ML-r²SCAN+rVV10 with HSE06 band edges predicts that K on Ba's site in BaIn2Se4 [P21/c] (in the growth that favours it most) (remark: further charges may be stable) has a formation energy with Fermi level in mid gap of 0.2 eV.